Machine-learning estimates, not calculations

Formula & Functional & Remark & Work of separation per unit area [J m-2] \\
\hline
Pm-3m CsCl(110) on Pca21 HfO2(110) & estimated r2SCAN+rVV10 & - & 0.66 \\
Cmc21 WP2(111) on F-43m BeS(110) & estimated r2SCAN+rVV10 & this method failed a lab check: work of separation & 0.69 \\
Pm-3m YbHg(110) on R-3m GaGeTe(0001) & estimated r2SCAN+rVV10 & this method failed a lab check: work of separation & 0.93 \\
Fm$\bar{3}$m Ir$_{2}$P(110) grown on Fm$\bar{3}$m Cu(110) & estimated r2SCAN+rVV10 & - & 3.09 \\
F-43m ZnTe(110) on Pnma GeSe(001) & estimated r2SCAN+rVV10 & - & 0.29 \\
P$\bar{4}$3m Cu$_{3}$VSe$_{4}$(100) grown on F$\bar{4}$3m SiC(110) & estimated r2SCAN+rVV10 & - & 0.93 \\
Pnma NaMgF3(001) on F-43m ZnTe(110) & estimated r2SCAN+rVV10 & - & 0.27 \\
Fd$\bar{3}$m Si(111) grown on R$\bar{3}$m Bi$_{2}$Te$_{2}$S(0001) & estimated r2SCAN+rVV10 & - & 0.8 \\